Estimates for ideal, clean interfaces

At the ML-predicted r2SCAN+rVV10 level, Co2FeGa(111) (Fm-3m)/Zr2Ni(211) (I4/mcm) shows a work of separation of 4.63 J/m^2.

At the ML-predicted r2SCAN+rVV10 level, Pm-3m BaMoO3(111) on P-3m1 La2O3(0001) (remark: this method failed a lab check: work of separation) shows a work of separation of 1.22 J/m^2.